Crystal & Space group & Case & Method & Remark & Result \\
\hline
Sn (elemental tin) & I4$_{1}$/amd & isolated Ru impurity & ML-r2SCAN meta-GGA & - & heat of solution from its element 1.0 eV \\
V6CrSi & Pm-3 & - & ML-r2SCAN meta-GGA & - & bulk modulus 187 GPa \\
Cr$_{2}$NO$_{5}$Sr$_{2}$ & P4/mmm & - & ML-r2SCAN+U & - & formation energy -2.3 eV per atom \\
AsGa$_{2}$P$_{5}$Sn$_{2}$Zn$_{2}$ & R3m & - & ML-HSE06 hybrid DFT & - & electronic permittivity 10 \\
orthorhombic BaPd(010) on an orthorhombic Ca$_{2}$SnO$_{4}$(010) substrate & - & - & ML-r2SCAN+rVV10 & this method failed a lab check & work of separation 1.6 J/m² \\
a-Si$_{0.52}$Y$_{0.3}$Al$_{0.18}$O$_{1.76}$ & - & - & ML-r2SCAN meta-GGA & a learned potential made the glass & formation energy -3.2 eV/atom \\
Al$_{2}$ErInO$_{10}$Zn$_{2}$Zr & P2/m & - & ML-r2SCAN meta-GGA & - & bulk modulus 182 GPa \\
Rh$_{9}$SnTi$_{2}$ & P4/mmm & - & ML-r2SCAN meta-GGA & - & bulk modulus 243 GPa \\